Estimates from a network trained on simulations for materials that may not exist (not first-principles results).

We ran ML-r²SCAN+rVV10 with HSE06 band edges on Au(110) (Fm-3m) on a MgAl2O4(111) (Fd-3m) substrate (remark: this method failed a lab check) and found that its electron barrier is 4.37 eV.
When ScZnGa in P6_3mc is calculated with ML-r²SCAN, quasi-harmonic to first order, the mean linear thermal expansion at 300 K by r2SCAN is 13.3 10⁻⁶/K.
We ran ML-HSE06 on TiPt3O8 in C2 and found that its estimated band gap is 2.38 eV.
When Ce2PaS6 in Immm is calculated with ML-r2SCAN, the estimated band gap is 0.00 eV.
When the (0001) surface of La2Pd6As in R-3m is calculated with ML-RPBE, the adsorption energy of O by RPBE is 0.04 eV.
When LaCoO3 in P2_1/m is calculated with ML-r²SCAN+U, the estimated band gap is 1.44 eV.
We ran ML-r2SCAN on the (010) surface of TlNa3S10 in P21/c and found that its ionization energy is 5.09 eV.
When Zr(10-11) (P6_3/mmc)/LaOBr(001) (P4/nmm) is calculated with ML-r²SCAN+rVV10 (remark: this method failed a lab check), the work of separation is 0.69 J/m².